Calculated results with some random noise added

[approximate HSE06] baddeleyite-type HfO2, Ca on Hf's site next to Nb on Hf's site (remark: the host may rearrange around Ca_Hf–Nb_Hf(+1); the host may rearrange around Ca_Hf(0)): binding energy (positive if they attract) (Ca_Hf(0) + Nb_Hf(+1) → Ca_Hf–Nb_Hf(+1)) = 0.02 eV
[approximate HSE06] α-Al2O3 in R-3c, single H interstitial paired with substitutional Mg on the Al site at nearest-neighbour distance: reaction energy gain for Mg_Al(-1) + H_i(+1) → Mg_Al–H_i(0) = 0.65 eV
[approximate HSE06] monoclinic Ga2O3, Mg on Ga's site next to a vacancy of Ga (remark: Mg_Ga–v_Ga(+2) can rearrange into a lower defect; the host may rearrange around Mg_Ga–v_Ga(+2); Mg_Ga–v_Ga(+1) can rearrange into a lower defect; the host may rearrange around Mg_Ga–v_Ga(+1); Mg_Ga–v_Ga can rearrange into a lower defect): energy of the +2/+1 transition above the valence band top = 0.69 eV
[approximate HSE06] bixbyite In2O3 in Ia-3, interstitial H atom and interstitial O on neighbouring sites: E_B (neutral) = 0.83 eV
[approximate HSE06] wurtzite AlN in P63mc, Hf on the Al sublattice immediately neighbouring substitutional Sc on the Al site: +1/0 thermodynamic level (from VBM) = 4.24 eV
[approximate HSE06] wurtzite GaN, substitutional Li on the Ga site and C occupying one Ga site on neighbouring sites: binding energy (positive if they attract) (between neutral defects) = 3.83 eV
[approximate HSE06] 4H-SiC, Al on Si's site next to Ge on Si's site: binding energy of the neutral pair = 0.1 eV
[approximate HSE06] monoclinic ZrO2, nearest-neighbor pair of F in place of one O atom and substitutional Cl on the O sublattice: +1/0 transition level relative to the CBM (downward) = 0.19 eV
[approximate HSE06] α-quartz SiO2, C substituting for Si as a nearest neighbour of a single S atom replacing O (remark: C_Si–S_O(-2) can rearrange into a lower defect; some electrons of C_Si–S_O(-2) may be the host's own; C_Si–S_O can rearrange into a lower defect; the host may rearrange around C_Si–S_O(-2); some electrons of C_Si(-2) may be the host's own; the host may rearrange around C_Si(-2)): association energy for C_Si(-2) + S_O(0) → C_Si–S_O(-2) = 1.71 eV
[approximate r2SCAN] Ni in Fm-3m, interstitial oxygen diffusion, fcc: migration barrier (in all three dimensions) = 1.42 eV